Estimated by a model fitted to DFT

## monoclinic HfO2 (P21/c), N on O's site next to Sn on Hf's site
estimated HSE06 results
binding energy (neutral pair from neutral constituents, positive means attraction): 0.31 eV

## β-silicon nitride (P6$_{3}$/m), I interstitial migration, +1 charge state
estimated r2SCAN results
migration barrier: 0.24 eV

## cubic zinc telluride, (N$_{\mathrm{Te}}$–Si$_{\mathrm{Zn}}$) defect complex
estimated HSE06 results
remark: shallow levels aren't counted
charge-state transition level (1+/1-) referenced to the VBM: 1.44 eV

## corundum alumina (R$\bar{3}$c), Pd interstitial migration, +4 charge state
ML-predicted HSE06 results
migration barrier: 4.03 eV

## SiC (P63mc), N migration by the interstitial mechanism, 4H, charge +1
ML-r2SCAN results
migration barrier: 2.36 eV

## GaAs (F-43m), Li migration by the vacancy mechanism, zinc-blende, on Ga's site, paired with a vacancy of Ga, charge -5
estimated r2SCAN results
migration barrier: 1.79 eV

## wurtzite zinc oxide, (Ba$_{\mathrm{Zn}}$–P$_{\mathrm{Zn}}$) defect complex
surrogate HSE06 results
remark: shallow levels aren't counted
charge-state transition level (3+/1+) referenced to the VBM: 1.71 eV

## zinc-blende boron arsenide, (H$_{\mathrm{i}}$–N$_{\mathrm{i}}$) defect complex
surrogate HSE06 results
binding energy (Fermi level in the middle of the gap, positive means attraction): 2.16 eV

## HfZrO4 (Pc), As on Zr's site next to B on Hf's site, an ordered alloy
ML-estimated HSE06 results
remark: shallow levels aren't counted
charge-state transition level (2+/1+) referenced to the VBM: 0.74 eV

## hexagonal boron nitride, (C$_{\mathrm{B}}$–Se$_{\mathrm{N}}$) defect complex
estimated HSE06 results
binding energy (Fermi level at the conduction band minimum, positive means attraction): 1.96 eV

## c-silicon, (Pd$_{\mathrm{Si}}$–Fe$_{\mathrm{i}}$) defect complex
ML-HSE06 results
remark: shallow levels aren't counted
charge-state transition level (1+/0) referenced to the VBM: 0.46 eV

## monoclinic gallium oxide, (In$_{\mathrm{Ga}}$–W$_{\mathrm{Ga}}$) defect complex
ML-predicted HSE06 results
binding energy (neutral pair from neutral constituents, positive means attraction): -0.01 eV

## CuAu-type InGaAs$_{2}$, (C$_{\mathrm{In}}$–Sb$_{\mathrm{Ga}}$) defect complex, long-range-ordered alloy
ML-HSE06 results
binding energy ((C$_{\mathrm{In}}$–Sb$_{\mathrm{Ga}}$)$^{3+}$ from C$_{\mathrm{In}}^{1+}$ + Sb$_{\mathrm{Ga}}^{2+}$, positive means attraction): -0.38 eV

## monoclinic zirconia, (Y$_{\mathrm{Zr}}$–N$_{\mathrm{i}}$) defect complex
ML-HSE06 results
binding energy (Fermi level at the host's own trapped hole's level, positive means attraction): 0.59 eV

## quartz (silica) (P3$_{2}$21), (I$_{\mathrm{O}}$–K$_{\mathrm{i}}$) defect complex
estimated HSE06 results
binding energy ((I$_{\mathrm{O}}$–K$_{\mathrm{i}}$)$^{2+}$ from I$_{\mathrm{O}}^{1+}$ + K$_{\mathrm{i}}^{1+}$, positive means attraction): -0.82 eV

## rock-salt magnesium oxide, (Cu$_{\mathrm{i}}$–Li$_{\mathrm{i}}$) defect complex
ML-predicted HSE06 results
binding energy ((Cu$_{\mathrm{i}}$–Li$_{\mathrm{i}}$)$^{0}$ from Cu$_{\mathrm{i}}^{1-}$ + Li$_{\mathrm{i}}^{1+}$, positive means attraction): 0.94 eV

## wurtzite gallium nitride (P6$_{3}$mc), (Ba$_{\mathrm{Ga}}$–C$_{\mathrm{i}}$) defect complex
estimated HSE06 results
binding energy (neutral pair from neutral constituents, positive means attraction): 2.08 eV

## sinoite (disilicon dinitride oxide), (Al$_{\mathrm{Si}}$–Cd$_{\mathrm{Si}}$) defect complex
estimated HSE06 results
binding energy ((Al$_{\mathrm{Si}}$–Cd$_{\mathrm{Si}}$)$^{1+}$ from Al$_{\mathrm{Si}}^{0}$ + Cd$_{\mathrm{Si}}^{1+}$, positive means attraction): 0.61 eV

## zinc-blende ZnSe, (C$_{\mathrm{Se}}$–Li$_{\mathrm{Zn}}$) defect complex
ML-estimated HSE06 results
remark: shallow levels aren't counted
charge-state transition level (2-/3-) referenced to the VBM: 1.91 eV

## cubic diamond (carbon), (C$_{\mathrm{i}}$–Cr$_{\mathrm{i}}$) defect complex
ML-predicted HSE06 results
binding energy ((C$_{\mathrm{i}}$–Cr$_{\mathrm{i}}$)$^{0}$ from C$_{\mathrm{i}}^{0}$ + Cr$_{\mathrm{i}}^{0}$, positive means attraction): 5.87 eV

## wurtzite aluminum nitride (P6$_{3}$mc), (As$_{\mathrm{N}}$–Cl$_{\mathrm{i}}$) defect complex
surrogate HSE06 results
binding energy ((As$_{\mathrm{N}}$–Cl$_{\mathrm{i}}$)$^{2+}$ from As$_{\mathrm{N}}^{1+}$ + Cl$_{\mathrm{i}}^{1+}$, positive means attraction): 0.22 eV

## cubic yttrium oxide, (N$_{\mathrm{O}}$–Zn$_{\mathrm{Y}}$) defect complex
surrogate HSE06 results
binding energy ((N$_{\mathrm{O}}$–Zn$_{\mathrm{Y}}$)$^{2-}$ from N$_{\mathrm{O}}^{1-}$ + Zn$_{\mathrm{Y}}^{1-}$, positive means attraction): 0.06 eV

## rock-salt titanium nitride (Fm$\bar{3}$m), Ru–vacancy pair moving on the N sublattice
ML-predicted r2SCAN results
migration barrier: 3.76 eV

## bixbyite In2O3 (Ia-3), Li on In's site next to interstitial In
estimated HSE06 results
binding energy (neutral pair from neutral constituents, positive means attraction): 7.2 eV